At the ML-r2SCAN with HSE06 band edges level, Rh2Sn on a Ge(111) substrate (remark: this method failed a lab check) shows an electron barrier of 0.7 eV.
At the ML-r2SCAN with HSE06 band edges level, CuS on a ZnO(10-10) substrate (remark: this method failed a lab check) shows an electron barrier of 0.6 eV.
At the ML-r2SCAN with HSE06 band edges level, Er5Si3 on a Si(001) substrate (remark: this method failed a lab check; 4f levels left out) shows an electron barrier of 0.2 eV.
At the ML-r2SCAN with HSE06 band edges level, CoIn2 on Ge(001) (remark: this method failed a lab check) shows an electron barrier of 0.6 eV.
At the ML-r2SCAN with HSE06 band edges level, WIr on a BeTe(001) substrate (remark: this method failed a lab check) shows an electron barrier of 2.2 eV.
According to ML-r2SCAN with HSE06 band edges, ScCo on SiGe(110) (remark: this method failed a lab check) has an electron barrier of 0.5 eV.
At the ML-r2SCAN with HSE06 band edges level, Co on a 4H-SiC(000-1) substrate (remark: this method failed a lab check) shows an electron barrier of 1.4 eV.
According to ML-r2SCAN with HSE06 band edges, Pt3Sn on a 3C-SiC(110) substrate (remark: this method failed a lab check) has an electron barrier of 0.6 eV.
At the ML-r2SCAN with HSE06 band edges level, MgAg on an InP(110) substrate (remark: this method failed a lab check) shows an electron barrier of 0.3 eV.
According to ML-r2SCAN with HSE06 band edges, Y3Au2 on a diamond(111) substrate (remark: this method failed a lab check) has an electron barrier of 4.1 eV.
At the ML-r2SCAN with HSE06 band edges level, Nb3Ga on a SiGe(001) substrate (remark: this method failed a lab check) shows an electron barrier of 0.5 eV.
At the ML-r2SCAN with HSE06 band edges level, MoAl5 on a GaN(10-10) substrate (remark: this method failed a lab check) shows an electron barrier of 0.7 eV.
According to ML-r2SCAN with HSE06 band edges, La3S4 on a GaN(0001) substrate (remark: this method failed a lab check) has an electron barrier of 0.1 eV.
At the ML-r2SCAN with HSE06 band edges level, PdCu on a Si(110) substrate (remark: this method failed a lab check) shows an electron barrier of 0.6 eV.
At the ML-r2SCAN with HSE06 band edges level, Ca2In on a diamond(001) substrate (remark: this method failed a lab check) shows an electron barrier of 4.4 eV.
According to ML-r2SCAN with HSE06 band edges, SrVO3 on a c-BN(110) substrate (remark: this method failed a lab check) has an electron barrier of 3.6 eV.
According to ML-r2SCAN with HSE06 band edges, MgIr2 on a SiGe(110) substrate (remark: this method failed a lab check) has an electron barrier of 0.7 eV.
According to ML-r2SCAN with HSE06 band edges, Sc2Pt on a Si(111) substrate, with segregated Se (remark: this method failed a lab check) has an electron barrier of 0.3 eV.
At the ML-r2SCAN with HSE06 band edges level, VPd2 on an AlN(000-1) substrate (remark: this method failed a lab check) shows an electron barrier of 2.7 eV.
According to ML-r2SCAN with HSE06 band edges, PdZn on 3C-SiC(110) (remark: this method failed a lab check) has an electron barrier of 0.7 eV.
According to ML-r2SCAN with HSE06 band edges, ScZn on CdS(000-1) (remark: this method failed a lab check) has an electron barrier of 0.2 eV.
According to ML-r2SCAN with HSE06 band edges, LaTe on a N-terminated diamond(111) substrate (remark: this method failed a lab check) has an electron barrier of 0.5 eV.
At the ML-r2SCAN with HSE06 band edges level, CoSn2 on a c-BN(110) substrate (remark: this method failed a lab check) shows an electron barrier of 2.5 eV.
According to ML-r2SCAN with HSE06 band edges, ReB2 on a ZnO(0001) substrate (remark: this method failed a lab check) has an electron barrier of -1.0 eV.
At the ML-r2SCAN with HSE06 band edges level, Pd5B2 on an O-terminated diamond(111) substrate (remark: this method failed a lab check) shows an electron barrier of 3.4 eV.
According to ML-r2SCAN with HSE06 band edges, La2Ni3 on a 6H-SiC(000-1) substrate (remark: this method failed a lab check) has an electron barrier of 1.3 eV.
According to ML-r2SCAN with HSE06 band edges, LaPd5 on a H-terminated diamond(001) substrate (remark: this method failed a lab check) has an electron barrier of 3.9 eV.
According to ML-r2SCAN with HSE06 band edges, PdSn4 on a CdZnTe2(110) substrate (remark: this method failed a lab check) has an electron barrier of 0.7 eV.
At the ML-r2SCAN with HSE06 band edges level, TiS on an InGaP2(110) substrate (remark: this method failed a lab check) shows an electron barrier of 0.8 eV.
According to ML-r2SCAN with HSE06 band edges, TiCu on a 4H-SiC(000-1) substrate (remark: this method failed a lab check) has an electron barrier of 1.0 eV.
At the ML-r2SCAN with HSE06 band edges level, ErZn12 on a ZnO(0001) substrate (remark: this method failed a lab check; 4f levels left out) shows an electron barrier of -0.6 eV.
According to ML-r2SCAN with HSE06 band edges, VRh on a GaN(000-1) substrate (remark: this method failed a lab check) has an electron barrier of 0.6 eV.